* monoclinic ZnInGaAsPSe in Cm, monoclinic: ML-r2SCAN shear modulus of elasticity 35.6 GPa